# Learned estimates of DFT results for known or invented materials

amorphous B81Ni19 oxynitride with 95% N | ML-r2SCAN+rVV10 (remark: a learned potential made the glass) | E_form: -1.01 eV per atom
amorphous Mn70P19B9La2 | ML-r2SCAN (remark: a learned potential made the glass) | E_form: -0.16 eV per atom
a-Te60Ni26Fe14 | ML-r2SCAN (remark: a learned potential made the glass) | E_form: -0.02 eV per atom
a-Mg38Sb7Sn7Te48 | ML-r2SCAN+rVV10 (remark: a learned potential made the glass) | E_form: -0.63 eV per atom